crystal; symmetry; case; method; remark; result
Te2Mo2AtBr; F-43m, no. 216; temperature: 300; ML-r2SCAN+rVV10; -; mean lattice thermal conductivity with one isotope of each element at 300 K by the Boltzmann equation in r2SCAN 3.14 W/(m K)
Ag0.5K0.5NbO3/LaSc0.75Ga0.25O3 heterojunction, pseudomorphic on SrTiO3(001); -; -; an ML model of a dielectric-dependent hybrid + spin-orbit coupling; this method failed a lab check; hole barrier from the first layer into the second 0.46 eV
AsOCl3; P42/mnm, no. 136; -; ML-r2SCAN+rVV10; -; formation energy -0.83 eV/atom
β-In2O3/β-Al0.75In0.25GaO3 on β-Al0.5Ga1.5O3(−201); -; -; an ML model of a dielectric-dependent hybrid + spin-orbit coupling; this method failed a lab check; hole barrier from the first layer into the second 0.62 eV
KCuF5; Immm, no. 71; -; ML-r²SCAN; -; static dielectric constant 12.4
CuNiZrSe4; P4122, no. 91; -; ML-r²SCAN; -; shear modulus 24.8 GPa
BaC; P-62m, no. 189; (10-10) surface; ML-r2SCAN+rVV10; -; work function 2.30 eV
Sr3PNb2O9; P-3m1; -; ML-r2SCAN+U; -; formation energy -3.02 eV/atom